In place of calculations or measurements, all entries below give a machine-learned model's estimate of what the named method would yield. Some random noise has been added.

The estimated HSE06 functional places the defect-defect binding energy for the nearest-neighbour pair of Sb occupying one Zn site and the Au interstitial in ZnSe (F-43m) (remark: all defects neutral) at 2.07 eV.
Evaluating the pair binding energy (energy of the isolated neutral defects minus that of the neutral pair) for a single O interstitial next to an interstitial Mo atom in rutile SnO2 with estimated HSE06 gives about 3.40 eV.
The estimated HSE06 data give the binding energy (cost of moving the two defects far apart, all species neutral) for substitutional Zn on the Ti site in the first coordination shell of Na occupying one Ti site in TiO2 (P42/mnm) as -1.1 eV.
Method: estimated HSE06; property: defect-defect binding energy; structure: a pair of adjacent defects in rhombohedral LaAlO3 comprising a single C interstitial and the P-on-O substitution (remark: all defects neutral); value: about 2.8 eV.
The estimated HSE06 result for the pair binding energy (neutral charge states, negative if unbound) of substitutional Na on the Zr site and an interstitial Cl atom in adjacent positions in the monoclinic ZrO2 lattice is 2.2 eV.
Method: estimated HSE06; property: neutral-state binding energy; structure: interstitial S as a nearest neighbour of Ge occupying one Si site in hafnon, HfSiO4; value: about 0.85 eV.
